YSn/a-HfO2 interface
functional: ML-r2SCAN meta-GGA
remark: a learned potential made the glass
unrelaxed interfacial separation energy per unit area: 2.53 J m⁻²

crystalline HfZrN2/a-HfO2 interface
functional: ML-r2SCAN meta-GGA
remark: a learned potential made the glass
unrelaxed interfacial separation energy per unit area: 1.57 J m⁻²

crystalline ZrAlC2/a-Al2O3 interface
functional: ML-r2SCAN meta-GGA
remark: a learned potential made the glass
unrelaxed interfacial separation energy per unit area: 2.93 J m⁻²

crystalline Nb3OsC4/a-Al2O3 interface, interfacial oxygen 4.5 nm⁻²
functional: ML-r2SCAN meta-GGA
remark: a learned potential made the glass
unrelaxed interfacial separation energy per unit area: 2.21 J m⁻²

crystalline HfNbC2/a-ZrO2 interface, interfacial oxygen 4.5 nm⁻²
functional: ML-r2SCAN meta-GGA
remark: a learned potential made the glass
unrelaxed interfacial separation energy per unit area: 4.00 J m⁻²

HfOs/a-Al2O3 interface
functional: ML-r2SCAN meta-GGA
remark: a learned potential made the glass
unrelaxed interfacial separation energy per unit area: 3.28 J m⁻²

crystalline Lu3HfN4 on amorphous HfO2
functional: ML-r2SCAN meta-GGA
remark: a learned potential made the glass
unrelaxed interfacial separation energy per unit area: 2.58 J m⁻²

Nb3Ca/a-SiO2 interface
functional: ML-r2SCAN meta-GGA
remark: a learned potential made the glass
unrelaxed interfacial separation energy per unit area: 2.39 J m⁻²

Os3Sr/a-SiO2 interface
functional: ML-r2SCAN meta-GGA
remark: a learned potential made the glass
unrelaxed interfacial separation energy per unit area: 1.78 J m⁻²

Lu3Tl/a-Al2O3 interface
functional: ML-r2SCAN meta-GGA
remark: a learned potential made the glass
unrelaxed interfacial separation energy per unit area: 3.39 J m⁻²

crystalline VN on amorphous HfSiO4
functional: ML-r2SCAN meta-GGA
remark: a learned potential made the glass
unrelaxed interfacial separation energy per unit area: 1.06 J m⁻²

crystalline HfSrN2/a-Al2O3 interface
functional: ML-r2SCAN meta-GGA
remark: a learned potential made the glass
unrelaxed interfacial separation energy per unit area: 2.11 J m⁻²

Pb3Sc/a-SiO2 interface
functional: ML-r2SCAN meta-GGA
remark: a learned potential made the glass
unrelaxed interfacial separation energy per unit area: 0.17 J m⁻²

crystalline NbAlN2/a-HfSiO4 interface, interfacial oxygen 4.5 nm⁻²
functional: ML-r2SCAN meta-GGA
remark: a learned potential made the glass
unrelaxed interfacial separation energy per unit area: 3.58 J m⁻²

BiSc/a-SiO2 interface
functional: ML-r2SCAN meta-GGA
remark: a learned potential made the glass
unrelaxed interfacial separation energy per unit area: 0.76 J m⁻²

largely disordered Tl3Al on amorphous Al2O3 with 2 O/nm² between them
functional: ML-r2SCAN meta-GGA
remark: a learned potential made the glass
unrelaxed interfacial separation energy per unit area: 1.72 J m⁻²

crystalline Nb3WC4/a-Al2O3 interface, interfacial oxygen 4.5 nm⁻²
functional: ML-r2SCAN meta-GGA
remark: a learned potential made the glass
unrelaxed interfacial separation energy per unit area: 2.15 J m⁻²

V3In/a-SiO2 interface
functional: ML-r2SCAN meta-GGA
remark: a learned potential made the glass
unrelaxed interfacial separation energy per unit area: 0.46 J m⁻²

W3Tl on amorphous ZrO2
functional: ML-r2SCAN meta-GGA
remark: a learned potential made the glass
unrelaxed interfacial separation energy per unit area: 0.87 J m⁻²

Pt3Cr/a-Al2O3 interface
functional: ML-r2SCAN meta-GGA
remark: a learned potential made the glass
unrelaxed interfacial separation energy per unit area: 1.62 J m⁻²

crystalline TaZrC2 on amorphous HfO2 with 2 O/nm² between them
functional: ML-r2SCAN meta-GGA
remark: a learned potential made the glass
unrelaxed interfacial separation energy per unit area: 3.60 J m⁻²

crystalline Mo3VN4/a-ZrO2 interface
functional: ML-r2SCAN meta-GGA
remark: a learned potential made the glass
unrelaxed interfacial separation energy per unit area: 2.14 J m⁻²

W3Tc/a-HfO2 interface
functional: ML-r2SCAN meta-GGA
remark: a learned potential made the glass
unrelaxed interfacial separation energy per unit area: 2.86 J m⁻²

crystalline CuNb/a-Al2O3 interface, interfacial oxygen 7 nm⁻²
functional: ML-r2SCAN meta-GGA
remark: a learned potential made the glass
unrelaxed interfacial separation energy per unit area: 2.59 J m⁻²

Al3Ga/a-HfO2 interface
functional: ML-r2SCAN meta-GGA
remark: a learned potential made the glass
unrelaxed interfacial separation energy per unit area: 1.98 J m⁻²

ScLu/a-HfO2 interface
functional: ML-r2SCAN meta-GGA
remark: a learned potential made the glass
unrelaxed interfacial separation energy per unit area: 4.36 J m⁻²

largely disordered Al3Cd on amorphous HfO2 with 4.5 O/nm² between them
functional: ML-r2SCAN meta-GGA
remark: a learned potential made the glass
unrelaxed interfacial separation energy per unit area: 3.24 J m⁻²

NbSi/a-ZrO2 interface, interfacial oxygen 2 nm⁻²
functional: ML-r2SCAN meta-GGA
remark: a learned potential made the glass
unrelaxed interfacial separation energy per unit area: 2.82 J m⁻²

TaV/a-SiO2 interface
functional: ML-r2SCAN meta-GGA
remark: a learned potential made the glass
unrelaxed interfacial separation energy per unit area: 2.49 J m⁻²

crystalline Cr3Pt/a-ZrO2 interface, interfacial oxygen 4.5 nm⁻²
functional: ML-r2SCAN meta-GGA
remark: a learned potential made the glass
unrelaxed interfacial separation energy per unit area: 2.83 J m⁻²

Sb3Hf on amorphous SiO2
functional: ML-r2SCAN meta-GGA
remark: a learned potential made the glass
unrelaxed interfacial separation energy per unit area: 0.15 J m⁻²

Rh3Cr/a-HfSiO4 interface, interfacial oxygen 2 nm⁻²
functional: ML-r2SCAN meta-GGA
remark: a learned potential made the glass
unrelaxed interfacial separation energy per unit area: 1.20 J m⁻²